Machine-learning estimates, not calculations

ML-estimated HSE06 run on 2H-Se₂W, complex formed by W-site B and a F interstitial defect finished: association energy for (B_W–Fᵢ) (q = -2) formed from B_W (q = -1) + Fᵢ (q = -1) (isolated defects minus complex) = -0.13 eV
ML-predicted HSE06 run on 4H-CSi [#186], complex formed by Si-site Li and C-site O finished: association energy for (Li_Si–O_C) (q = 0) formed from Li_Si (q = -2) + O_C (q = +2) (isolated defects minus complex) = 3.91 eV